Output of a DFT surrogate for possibly hypothetical materials

body-centered tetragonal indium(001) on a cubic indium phosphide (100) substrate, coincidence cell 2 by ML-r2SCAN+rVV10 => interface dipole Δ -0.85 eV